Estimated by a model fitted to DFT

Q: What does surrogate HSE06 give for a Li_i interstitial beside a Li_i interstitial in β-Ga2O3?
A: The binding energy when E_F lies at mid-gap is -0.19 eV.

Q: What does surrogate HSE06 give for B on Al's site next to Mg on Al's site in theta-Al2O3 (C2/m)?
A: The binding energy associated with B_Al(+1) + Mg_Al(-1) → B_Al–Mg_Al(0) is 0.85 eV.

Task: estimate the estimated HSE06 result for Be substituting for C next to one Cu atom in an interstitial position in diamond (C).
Answer: binding energy (positive if they attract) (Be_C(0) + Cu_i(+1) → Be_C–Cu_i(+1)) 2.66 eV

Q: What does ML-predicted HSE06 give for Fe on Ti's site next to P on O's site in tetragonal SrTiO3?
A: The binding energy evaluated at the conduction band's bottom is 0.23 eV.

Task: estimate the surrogate HSE06 result for S on O's site next to interstitial In in bixbyite In2O3 (Ia-3).
Answer: binding energy at E_F = the host's own trapped hole's level -3.92 eV

Task: estimate the surrogate HSE06 result for the Be_Sn-Ti_Sn complex in rutile SnO2 (P42/mnm).
Answer: defect-pair binding energy for Be_Sn(0) + Ti_Sn(0) → Be_Sn–Ti_Sn(0) 0.57 eV

Task: estimate the ML-predicted HSE06 result for Re occupying one Zn site paired with a single C atom replacing Zn at nearest-neighbour distance in wurtzite ZnO.
Answer: binding energy evaluated at mid-gap -0.91 eV

Q: What does estimated HSE06 give for a single B atom replacing Si paired with one Li atom in an interstitial position at nearest-neighbour distance in sinoite (Si2N2O)?
A: The neutral complex dissociation energy is 5.95 eV.

Task: estimate the surrogate HSE06 result for F on O's site next to interstitial C in monoclinic HfO2 (P21/c).
Answer: equilibrium binding energy at mid-gap -0.06 eV

Task: estimate the surrogate HSE06 result for In in place of one Y atom paired with a vacancy on the Y site in bixbyite Y2O3.
Answer: binding energy (positive if they attract) (Fermi level at mid-gap) 0.14 eV

Task: estimate the ML-estimated HSE06 result for a complex of Sr replacing a Zn atom and an O atom at an interstitial site in InGaZnO4 (P2/m) (an ordered alloy).
Answer: binding energy of the -2 complex 0.73 eV

Q: What does ML-HSE06 give for the Hf_Cu-Ti_Cu pair in cuprite Cu2O?
A: The energy lowering upon pairing, Hf_Cu(+1) + Ti_Cu(+1) → Hf_Cu–Ti_Cu(+2) is -0.3 eV.

Q: What does ML-estimated HSE06 give for a Mo_Ga substitution beside Cd in place of one Ga atom in wurtzite GaN?
A: The binding energy (positive if they attract) (Cd_Ga(-1) + Mo_Ga(+1) → Cd_Ga–Mo_Ga(0)) is 0.63 eV.

Task: estimate the ML-HSE06 result for a nearest-neighbor pair of a sulfur atom occupying an oxygen site and magnesium at a titanium site in anatase TiO2 (I41/amd).
Answer: binding energy (positive if they attract) (Mg_Ti(-2) + S_O(+4) → Mg_Ti–S_O(+2)) 1.47 eV

Task: estimate the surrogate HSE06 result for Ca on Si's site next to N on O's site in α-quartz SiO2.
Answer: binding energy for Ca_Si(-2) + N_O(0) → Ca_Si–N_O(-2) 0 eV

Q: What does estimated HSE06 give for copper replacing a hafnium atom paired with tungsten replacing a hafnium atom in HfZrO4 (Pc) (an ordered alloy)?
A: The binding energy with pair and constituents neutral is 4.92 eV.

Q: What does ML-HSE06 give for substitutional Sn next to the vanadium interstitial in silicon?
A: The complex binding energy (Sn_Si× + vanadium_i•• → (Sn_Si-vanadium_i)••, positive = bound) is 0.13 eV.

Task: estimate the ML-estimated HSE06 result for Cu on the B sublattice adjacent to the F interstitial in cubic BN.
Answer: fixed-charge binding energy for Cu_B(-2) + F_i(-1) → Cu_B–F_i(-3) -0.64 eV

Q: What does ML-estimated HSE06 give for the nearest-neighbour configuration of one As atom in place of a host N atom and As on the N sublattice in wurtzite AlN (P63mc)?
A: The Fermi-level-dependent binding energy at the valence band's top is -0.38 eV.

Q: What does estimated HSE06 give for a complex of Li in place of one Mg atom and substitutional Nb on the Mg sublattice in rock-salt MgO?
A: The binding energy (positive if they attract) (Li_Mg(-1) + Nb_Mg(+3) → Li_Mg–Nb_Mg(+2)) is 1.37 eV.

Task: estimate the ML-predicted HSE06 result for an extra, interstitial Mn atom beside substitutional Mg on the Ga sublattice in zinc-blende GaAs (F-43m).
Answer: stabilization energy of the pair in Mg_Ga(-1) + Mn_i(+1) → Mg_Ga–Mn_i(0) 0.57 eV

Q: What does ML-HSE06 give for the Be_Zn-Ta_Zn pair in zinc-blende ZnS?
A: The complex binding energy, Be_Zn(0) + Ta_Zn(+1) → Be_Zn–Ta_Zn(+1) is 0.13 eV.